According to ML-r2SCAN+rVV10, Pb(001) on SnO2(101) (rutile structure) (remark: this method failed a lab check) has a reversible work per unit area to separate the interface into two free surfaces of 1.05 J/m². At the ML-r2SCAN+rVV10 level, a Re(0001)/ZnF2(100) stack (remark: this method failed a lab check) shows a reversible work per unit area to separate the interface into two free surfaces of 0.98 J/m². At the ML-r2SCAN+rVV10 level, a Pd(111)/Li2SiO3(100) stack (remark: this method failed a lab check) shows a reversible work per unit area to separate the interface into two free surfaces of 0.65 J/m². At the ML-r2SCAN+rVV10 level, Zn(0001) on Sn-ended CaSnO3(010) (orthorhombic perovskite structure) (remark: this method failed a lab check) shows a reversible work per unit area to separate the interface into two free surfaces of 1.08 J/m². At the ML-r2SCAN+rVV10 level, an AgMg(110)/SrSnO3(001) stack (remark: this method failed a lab check) shows a reversible work per unit area to separate the interface into two free surfaces of 1.89 J/m². According to ML-r2SCAN+rVV10, Cu3Au(111) on SiC(11−20) (4H structure) (remark: this method failed a lab check) has a reversible work per unit area to separate the interface into two free surfaces of 2.50 J/m². According to ML-r2SCAN+rVV10, a Pb(001)/rutile-type SiO2(100) stack (remark: this method failed a lab check) has a reversible work per unit area to separate the interface into two free surfaces of 0.24 J/m². According to ML-r2SCAN+rVV10, an Ag(001)/Mo-ended MoC(0001) stack (remark: this method failed a lab check) has a reversible work per unit area to separate the interface into two free surfaces of 2.91 J/m². At the ML-r2SCAN+rVV10 level, a CoAl(110)/WSi2(101) stack (remark: this method failed a lab check) shows a reversible work per unit area to separate the interface into two free surfaces of 3.72 J/m². According to ML-r2SCAN+rVV10, a Pt3Sn(111)/BaO-ended BaSnO3(001) stack (remark: this method failed a lab check) has a reversible work per unit area to separate the interface into two free surfaces of 0.87 J/m². According to ML-r2SCAN+rVV10, a Na(110)/B-ended MgB2(0001) stack (remark: this method failed a lab check) has a reversible work per unit area to separate the interface into two free surfaces of 2.27 J/m². At the ML-r2SCAN+rVV10 level, an Au(001)/Si-ended Mo3Si(110) stack (remark: this method failed a lab check) shows a reversible work per unit area to separate the interface into two free surfaces of 2.76 J/m². At the ML-r2SCAN+rVV10 level, a Mg(0001)/layered boron nitride-type BN(0001) stack (remark: this method failed a lab check) shows a reversible work per unit area to separate the interface into two free surfaces of 0.22 J/m². According to ML-r2SCAN+rVV10, an Ag(111)/Mo5Si3(101) stack (remark: this method failed a lab check) has a reversible work per unit area to separate the interface into two free surfaces of 2.48 J/m². According to ML-r2SCAN+rVV10, an Ir(111)/HfSi2(101) stack (remark: this method failed a lab check) has a reversible work per unit area to separate the interface into two free surfaces of 4.47 J/m². At the ML-r2SCAN+rVV10 level, a TiN(001)/Hf-ended SrHfO3(101) stack (remark: this method failed a lab check) shows a reversible work per unit area to separate the interface into two free surfaces of 2.29 J/m². At the ML-r2SCAN+rVV10 level, an In(101)/BAs(110) stack (remark: this method failed a lab check) shows a reversible work per unit area to separate the interface into two free surfaces of 1.09 J/m². According to ML-r2SCAN+rVV10, Pd(111) on TiSi(110) (FeB structure) (remark: this method failed a lab check) has a reversible work per unit area to separate the interface into two free surfaces of 4.11 J/m². According to ML-r2SCAN+rVV10, K(110) on IrO2(101) (rutile structure) (remark: this method failed a lab check) has a reversible work per unit area to separate the interface into two free surfaces of 1.80 J/m². At the ML-r2SCAN+rVV10 level, an Au(001)/SrVO3(110) stack (remark: this method failed a lab check) shows a reversible work per unit area to separate the interface into two free surfaces of 0.83 J/m². At the ML-r2SCAN+rVV10 level, Pb(001) on Ti-ended Ti2SC(0001) (211 MAX structure) (remark: this method failed a lab check) shows a reversible work per unit area to separate the interface into two free surfaces of 2.66 J/m². According to ML-r2SCAN+rVV10, an Al(111)/Ta2C(0001) stack (remark: this method failed a lab check) has a reversible work per unit area to separate the interface into two free surfaces of 4.10 J/m². At the ML-r2SCAN+rVV10 level, a Mo(110)/HfSi(210) stack (remark: this method failed a lab check) shows a reversible work per unit area to separate the interface into two free surfaces of 4.09 J/m². According to ML-r2SCAN+rVV10, a Mo(110)/Sr-ended SrHfO3(010) stack (remark: this method failed a lab check) has a reversible work per unit area to separate the interface into two free surfaces of 1.10 J/m².